Estimates, from a fitted model

At room temperature the ML-estimated band gap of CsSbP₂S₆ is approximately 2.79 electron volts.